# Predictions of a model fitted to DFT for materials that may not exist (not simulated directly)

orthorhombic Ba3Zn2O5 (Pbca, #61), temperature: 300 K by ML-r2SCAN meta-GGA -> κ_lat (c axis) 1.8 W/m·K
monoclinic Er2Cu(SO4)2(OH)4 (P2_1/c, #14), temperature: 300 K by ML-r2SCAN meta-GGA -> κ_lat (c axis) 2.0 W/m·K
monoclinic TbCuAsSe2O9 (C2, #5), temperature: 300 K by ML-r2SCAN meta-GGA -> κ_lat (c axis) 2.1 W/m·K
monoclinic SrYAlTe4 (P2/m, #10), temperature: 300 K by ML-r2SCAN+rVV10 -> κ_lat (c axis) 1.4 W/m·K
triclinic WCl4 (P-1, #2), temperature: 300 K by ML-r2SCAN+U+rVV10 -> κ_lat (c axis) 0.9 W/m·K
HgMg2S3 (Cc), at 300 K by ML-r2SCAN+rVV10 -> κ_lat (c axis) 1.9 W/m·K
monoclinic Rb2S3 (P2_1/c, #14), temperature: 300 K by ML-r2SCAN meta-GGA -> κ_lat (c axis) 0.6 W/m·K
monoclinic Ca2Bi2O5 (P2_1/m, #11), temperature: 300 K by ML-r2SCAN meta-GGA -> κ_lat (c axis) 4 W/m·K
triclinic InAl2TiO6 (P1, #1), temperature: 300 K by ML-r2SCAN+U -> κ_lat (c axis) 10 W/m·K
tetragonal BeAl2Te4 (I-4, #82), temperature: 300 K by ML-r2SCAN+rVV10 -> κ_lat (c axis) 10 W/m·K
orthorhombic CuCd2InS4 (Pmn2_1, #31), temperature: 300 K by ML-r2SCAN meta-GGA -> κ_lat (c axis) 7 W/m·K
AgInSiTe4 (I-4), at 300 K by ML-r2SCAN+rVV10 -> κ_lat (c axis) 2.5 W/m·K
Np2O5 (P21/c), at 300 K by ML-r2SCAN+rVV10 -> κ_lat (c axis) 6 W/m·K
monoclinic Rb2Sc2SnS6 (C2/m, #12), temperature: 300 K by ML-r2SCAN+rVV10 -> κ_lat (c axis) 1.4 W/m·K
monoclinic Ca2La2O5 (P2_1/m, #11), temperature: 300 K by ML-r2SCAN meta-GGA -> κ_lat (c axis) 2.0 W/m·K
trigonal Sc4Ga2O9 (P-3c1, #165), temperature: 300 K by ML-r2SCAN meta-GGA -> κ_lat (c axis) 8 W/m·K
orthorhombic CaYGa3O7 (Cmm2, #35), temperature: 300 K by ML-r2SCAN meta-GGA -> κ_lat (c axis) 1.4 W/m·K
orthorhombic Ba4Al6Zn3S16 (Pbam, #55), temperature: 300 K by ML-r2SCAN meta-GGA -> κ_lat (c axis) 1.9 W/m·K
triclinic TeAs (P-1, #2), temperature: 300 K by ML-r2SCAN meta-GGA -> κ_lat (c axis) 0.7 W/m·K
monoclinic Ca3CdNi4O8 (Pm, #6), temperature: 300 K by ML-r2SCAN meta-GGA -> κ_lat (c axis) 6 W/m·K
tetragonal Sr2NiFeO3Se (P4/nmm, #129), temperature: 300 K by ML-r2SCAN meta-GGA -> κ_lat (c axis) 1.5 W/m·K
KLuMg6S8 (R-3m), at 300 K by ML-r2SCAN+rVV10 -> κ_lat (c axis) 2.3 W/m·K
trigonal Ba2H3I (P-3m1, #164), temperature: 300 K by ML-r2SCAN meta-GGA -> κ_lat (c axis) 2.0 W/m·K
tetragonal K2CaH4 (I4/mmm, #139), temperature: 300 K by ML-r2SCAN meta-GGA -> κ_lat (c axis) 3.3 W/m·K